Machine-learning estimates for known or invented materials (not first-principles results):

Within ML-r2SCAN meta-GGA, tetragonal BiMgO2F [P4mm] is found to have a mh* (ab plane) of 1.01 m0.
Within ML-r2SCAN+rVV10 shifted to the HSE06 gap, Cs2RbSrCl5 [Cmc21] is found to have a predicted onset–gap separation (E_onset − E_gap) of 0.138 eV.
Within ML-r2SCAN+U and HSE06, tetragonal Sr3FeMoO7 [I4mm] is found to have a largest longitudinal piezoelectric charge coefficient of 14.1 pC/N.
the AgMg (110)/LaB6 (111) (calcium hexaboride structure) interface was studied in ML-r2SCAN+rVV10, where its interfacial spacing d equals 2.01 Å.